the MgSiN2(100) [Pna21]/CdSe(10-10) [P63mc] interface was studied in ML-r2SCAN+rVV10 (remark: this method failed a lab check), where its work per unit area to separate the interface into two free surfaces equals 0.86 J/m². Within ML-r2SCAN with HSE06 band edges, a NiBi2/ZnO(000-1) stack (remark: this method failed a lab check) is found to have an electron Schottky barrier of 0.54 eV. Within ML-r2SCAN+rVV10, the YSi2(001) [I41/amd]/ZrTe3(001) [P21/m] interface (remark: this method failed a lab check) is found to have a work per unit area to separate the interface into two free surfaces of 0.58 J/m². Within ML-r2SCAN, largely disordered W3Ba on amorphous HfO2 with 7 O/nm² between them (remark: a learned potential made the glass) is found to have an unrelaxed work of adhesion of 2.53 J/m².